Predictions of a model fitted to DFT for possibly hypothetical materials (not calculations).

ML-r2SCAN meta-GGA run on Bi2 Mn1 (space group I4/mcm) finished: plasma frequency = 4.42 eV
ML-r2SCAN meta-GGA run on Ir1 Ni3 Zr8 (space group P4/mmm) finished: plasma frequency = 3.76 eV
ML-r²SCAN, from the Fermi surface run on Hf2 Tl1 Zr1 (space group P63/mmc) finished: average plasma frequency ωp = 3.46 eV
ML-r2SCAN meta-GGA run on Ba3Au8Y3 (space group Immm) finished: plasma frequency = 2.97 eV
ML-r2SCAN meta-GGA run on Cu5 Pt2 Rh1 (space group I4/mmm) finished: plasma frequency = 5.13 eV
ML-r2SCAN meta-GGA run on In2 Sn6 Zn3 (space group P-1) finished: plasma frequency = 5.95 eV
ML-r2SCAN meta-GGA run on Fe2Ir (space group Fd-3m) finished: plasma frequency = 4.45 eV
ML-r²SCAN+rVV10 run on Sb (space group Cmce) finished: plasma frequency = 1.73 eV